Learned estimates of DFT results for real and hypothetical materials (not first-principles results).

* K2InAlSn4 (Cc), Ba on K's site: ML-HSE06 (remark: further charges may be stable) charge-state transition level (1+/0) referenced to the VBM 0.8 eV
* Zr$_{2}$NbGa$_{2}$Au$_{4}$ (P4bm, #100): ML-r2SCAN mean linear CTE at 300 K 12 ppm/°C
* TiO(20-1) (C2/m) covered by Ac(100) (Fm-3m): ML-r2SCAN+rVV10 (remark: this method failed a lab check) W$_{sep}$ 1.6 J/m²
* amorphous Se15As14Te50Si21: ML-HSE06 (remark: a learned potential made the glass) predicted gap without tail states 1.7 eV
* C$_{17}$H$_{17}$NO$_{2}$S (P2$_{1}$, #4): ML-r2SCAN+rVV10 (remark: without LO-TO splitting) ω$_{max}$(Γ) 3189 1/cm
* TiNb6Ga (Amm2), Ti and Ga on each other's sites, charge: 0: ML-r2SCAN E$_{f}$ (close antisite pair) 0.1 eV
* (0001)-oriented Al$_{2}$In$_{3}$Ga$_{10}$Pd$_{10}$ surface (R3m, #160): ML-r2SCAN E$_{vac}$ − E$_{F}$ 4.4 eV
* RbLaO$_{2}$(10-11) (R-3m)/Ge(100) (Fd-3m) heterojunction: ML-r2SCAN+rVV10 with HSE06 band edges hole barrier from RbLaO$_{2}$ into Ge -3.2 eV
* (100)-oriented CaZrO$_{3}$ surface (Pbam, #55): ML-r2SCAN surface energy per unit area 1.3 J/m²
* Sr2Y3As8Pd4Au8 (P1): ML-r2SCAN ΔH$_{f}$ -0.8 eV/atom
* SbAsO$_{3}$ (Cc, #9): ML-r2SCAN+D4 (remark: without LO-TO splitting) ω$_{max}$(Γ) 800 1/cm
* (010)-oriented Cd$_{2}$SnGeP$_{4}$ surface (Pc, #7): ML-r2SCAN+rVV10 surface energy per unit area 0.8 J/m²